monoclinic CeDy2Ru2 in #15, (010) facet by ML-DFT-r2SCAN -> WF 2.9 eV
V3W in Immm, (121) surface by ML-DFT-r2SCAN -> WF 4.2 eV